According to an ML model of a dielectric-dependent hybrid + spin-orbit coupling, the Ba$_{0.5}$Ca$_{0.5}$HfO$_3$/PbTiO$_3$ heterojunction, pseudomorphic on La$_{0.5}$Bi$_{0.5}$Al$_{0.5}$Sc$_{0.5}$O$_3$(001) (remark: this method failed a lab check) has a conduction band offset of PbTiO$_3$ with respect to Ba$_{0.5}$Ca$_{0.5}$HfO$_3$ of -2.03 eV.

At the ML-HSE06 + spin-orbit coupling level, InP/In0.5Al0.5As on GaP(001) (remark: this method failed a lab check) shows a conduction band offset of In$_{0.5}$Al$_{0.5}$As with respect to InP of 0.13 eV.

At the ML-r2SCAN with HSE06 band edges level, $\mathrm{O_{C}}$ in Ca$_3$CO (Pm$\bar{3}$m) (defect formation energy minimized over growth conditions) (remark: further charges may be stable) shows a ΔH$_f$ (E$_F$ = E$_{VBM}$ + E$_g$/2) of 0.81 eV.

At the ML-r2SCAN level, Mo5Ir3Ru2Rh10 (Amm2) shows a B$_0$ of 317 GPa.